Values estimated by a neural network for real and hypothetical materials (not simulated directly).

ML-r²SCAN+rVV10 run on YTiCu3Te5 [P-43m] finished: predicted electronic band gap = 1.00 eV
ML-r2SCAN meta-GGA run on hexagonal Hf2Zr2AuC3 (hafnium zirconium gold carbide) [P63/mmc] finished: Drude plasma energy ħΩ_p = 3.22 eV